ML-r2SCAN+rVV10 with HSE06 band edges predicts that a RuO2 (100)/cubic ZnS (100) stack (remark: this method failed a lab check) has an n-type Schottky barrier of 2.39 eV.